# Approximate values from a learned model for possibly hypothetical materials (not first-principles results)

crystal & symmetry & theory & estimated band gap [eV] \\
\hline
TiGe2N4 & #148 & ML-DFT-HSE06 & 3.6 \\
Ta4Au4C3 & #166 & ML-DFT-HSE06 & 0.0 \\